Estimates, from a fitted model

Columns: ML-estimated melting point [K]; ML-estimated formation enthalpy [eV/atom]; ML-estimated elastic modulus E [GPa]
Ti3P 1982 -0.89 199
SiAl2 950 0.00 91
Cs2LaBr5 987 -2.24 19.3
Tl3SbSe3 624 -0.35 17.3
Ag3PS3 850 -0.23 23.3
Tl3SbCl6 562 -1.04 18.3
Au2Al 1101 -0.34 105
Cs3TbI6 992 -1.75 13.1
Cd2Sn 522 -0.01 43.3
NiH2C 727 0.02 113
Sr0.96Ca0.04As 1624 -1.19 60
Fe4Si2W3O14 1571 -2.12 159
Ni50Ta35Pb15 1568 -0.19 167
Ca3Gd2Tl6Co6 1132 -0.18 73
PrZr4Sb12 (Im-3) 1531 -0.67 110
SiRu3 2043 -0.27 313